## In0.5625Al0.0625Ga0.375P/GaAs0.5625Sb0.4375 on GaAs(001)
ML-HSE06 + spin-orbit coupling results
remark: this method failed a lab check
valence band lineup (first layer measured from the second layer): -1.06 eV

## In0.125Al0.875N/Al0.3125Ga0.6875N on AlN(0001)
ML-HSE06 + spin-orbit coupling results
remark: this method failed a lab check
valence band lineup (first layer measured from the second layer): -0.24 eV

## junction between Mg$_{0.6875}$Hg$_{0.3125}$S and Ga$_{0.5625}$Al$_{0.4375}$As grown on InAs(001)
ML-HSE06 + spin-orbit coupling results
remark: this method failed a lab check
valence band lineup (first layer measured from the second layer): -1.35 eV

## junction between Ga$_{0.5625}$In$_{0.4375}$As and Al$_{0.1875}$In$_{0.8125}$As grown on InP(001)
ML-HSE06 + spin-orbit coupling results
remark: this method failed a lab check
valence band lineup (first layer measured from the second layer): 0.03 eV

## junction between Cd$_{0.3125}$Zn$_{0.6875}$Se and Zn$_{0.8125}$Cd$_{0.1875}$S$_{0.1875}$Se$_{0.8125}$ grown on InP(001)
ML-HSE06 + spin-orbit coupling results
remark: this method failed a lab check
valence band lineup (first layer measured from the second layer): -0.01 eV

## GaAs0.0625Sb0.9375/Zn0.5Cd0.5Se on GaSb(001)
ML-HSE06 + spin-orbit coupling results
remark: this method failed a lab check
valence band lineup (first layer measured from the second layer): 1.30 eV

## Hg0.5625Cd0.0625Mg0.375Te/MgTe on CdTe(110)
ML-HSE06 + spin-orbit coupling results
remark: this method failed a lab check
valence band lineup (first layer measured from the second layer): 0.71 eV

## junction between Cd$_{0.3125}$Zn$_{0.6875}$Se and Al$_{0.1875}$Ga$_{0.8125}$P$_{0.5}$Sb$_{0.5}$ grown on AlAs$_{0.625}$Sb$_{0.375}$(001)
ML-HSE06 + spin-orbit coupling results
remark: this method failed a lab check
valence band lineup (first layer measured from the second layer): -1.07 eV